ML-r²SCAN+rVV10 gives amorphous Se-Ge-Sb (30 at.% Ge and 14 at.% Sb, balance Se) (remark: a learned potential made the glass) a formation energy of -0.2 eV/atom.
ML-r²SCAN+rVV10 gives amorphous Cu-Si-N (37 at.% Si and 22 at.% N, balance Cu, 2.970 g/cm3) (remark: a learned potential made the glass) a formation energy of -0.1 eV/atom.
ML-r²SCAN+rVV10 predicts that amorphous Te-S-Bi (25 at.% S and 5 at.% Bi, balance Te) (remark: a learned potential made the glass) has a formation energy of 0.1 eV/atom.
ML-r²SCAN+rVV10 gives amorphous Hf-N-B-Nb (14 at.% N, 12 at.% B and 10 at.% Nb, balance Hf, 2.233 g/cm3) (remark: a learned potential made the glass) a formation energy of -0.5 eV/atom.
ML-r²SCAN+rVV10 predicts that amorphous calcium lanthanum hafnium oxide (Ca0.69La0.2Hf0.11O1.21) (remark: a learned potential made the glass) has a formation energy of -3.3 eV/atom.
ML-r²SCAN+rVV10 predicts that amorphous Si22.5Mg19.4B2.2O32.4N23.5 (remark: a learned potential made the glass) has a formation energy of -2.2 eV/atom.
ML-r²SCAN+rVV10 gives amorphous aluminum calcium boron silicon oxide (Al0.61Ca0.2B0.11Si0.08O1.44) (remark: a learned potential made the glass) a formation energy of -3.2 eV/atom.
ML-r²SCAN+rVV10 gives amorphous Y55Zr32Hf13 oxide (remark: a learned potential made the glass) a formation energy of -3.8 eV/atom.
ML-r²SCAN+rVV10 predicts that amorphous GaSb2Te2 (remark: a learned potential made the glass) has a formation energy of -0.1 eV/atom.
ML-r²SCAN+rVV10 predicts that amorphous Ge30Si17Se53 (remark: a learned potential made the glass) has a formation energy of -0.2 eV/atom.
ML-r²SCAN+rVV10 predicts that amorphous aluminum hafnium zirconium oxide (Al0.64Hf0.24Zr0.12O1.68) (remark: a learned potential made the glass) has a formation energy of -3.4 eV/atom.
ML-r²SCAN+rVV10 gives amorphous Ge-Sb-Se (27 at.% Sb and 25 at.% Se, balance Ge) (remark: a learned potential made the glass) a formation energy of 0.0 eV/atom.
ML-r2SCAN predicts that amorphous W-Mg (26 at.% Mg, balance W) (remark: a learned potential made the glass) has a formation energy of 0.5 eV/atom.
ML-r2SCAN predicts that amorphous Ti-W-P-C (22 at.% W, 12 at.% P and 8 at.% C, balance Ti) (remark: a learned potential made the glass) has a formation energy of -0.3 eV/atom.
ML-r²SCAN+rVV10 predicts that amorphous lanthanum silicon niobium oxide (La0.59Si0.22Nb0.19O1.8) (remark: a learned potential made the glass) has a formation energy of -3.5 eV/atom.
ML-r²SCAN+rVV10 predicts that amorphous Ba40.8Sr4.9Nb2.9O48.3N3.1 (remark: a learned potential made the glass) has a formation energy of -2.7 eV/atom.
ML-r²SCAN+rVV10 predicts that amorphous Al68Bi32 oxide (remark: a learned potential made the glass) has a formation energy of -2.6 eV/atom.
ML-r²SCAN+rVV10 predicts that amorphous Si34.6Al4.3O32.4N28.7 (remark: a learned potential made the glass) has a formation energy of -2.0 eV/atom.
ML-r²SCAN+rVV10 gives amorphous C-H-O-Ca (25 at.% H, 13 at.% O and 11 at.% Ca, balance C, 2.124 g/cm3) (remark: a learned potential made the glass) a formation energy of -0.6 eV/atom.
ML-r²SCAN+rVV10 predicts that amorphous Al-C-N-K (18 at.% C, 15 at.% N and 10 at.% K, balance Al, 2.233 g/cm3) (remark: a learned potential made the glass) has a formation energy of -0.4 eV/atom.
ML-r²SCAN+rVV10 gives amorphous Se-Ge-Ca (39 at.% Ge and 21 at.% Ca, balance Se) (remark: a learned potential made the glass) a formation energy of -0.6 eV/atom.
ML-r²SCAN+rVV10 predicts that amorphous S-As-Sb (27 at.% As and 27 at.% Sb, balance S) (remark: a learned potential made the glass) has a formation energy of -0.1 eV/atom.
ML-r²SCAN+rVV10 gives amorphous Hf71Ta23Co6 oxynitride with 41% N (remark: a learned potential made the glass) a formation energy of -2.7 eV/atom.
ML-r²SCAN+rVV10 predicts that amorphous silicon germanium boron oxide (Si0.55Ge0.27B0.18O1.91) (remark: a learned potential made the glass) has a formation energy of -2.5 eV/atom.
ML-r²SCAN+rVV10 gives amorphous W55Y24Cu21 oxide (remark: a learned potential made the glass) a formation energy of -2.5 eV/atom.
ML-r²SCAN+rVV10 gives amorphous hafnium lanthanum titanium oxide (Hf0.5La0.33Ti0.17O1.835) (remark: a learned potential made the glass) a formation energy of -3.7 eV/atom.
ML-r2SCAN gives amorphous Fe-P-Al-Ta (18 at.% P, 9 at.% Al and 8 at.% Ta, balance Fe) (remark: a learned potential made the glass) a formation energy of -0.2 eV/atom.
ML-r²SCAN+rVV10 gives amorphous IGZO (Ga:Zn:In = 43:39:18) (remark: a learned potential made the glass) a formation energy of -1.8 eV/atom.
ML-r²SCAN+rVV10 gives amorphous tantalum hafnium oxide (Ta0.6Hf0.4O2.3) (remark: a learned potential made the glass) a formation energy of -3.3 eV/atom.
ML-r²SCAN+rVV10 gives amorphous Se88La12 oxide (remark: a learned potential made the glass) a formation energy of -1.4 eV/atom.
ML-r²SCAN+rVV10 predicts that amorphous Sb-Te (41 at.% Te, balance Sb) (remark: a learned potential made the glass) has a formation energy of 0.0 eV/atom.
ML-r²SCAN+rVV10 predicts that amorphous Se-As-S (6 at.% As and 4 at.% S, balance Se) (remark: a learned potential made the glass) has a formation energy of 0.1 eV/atom.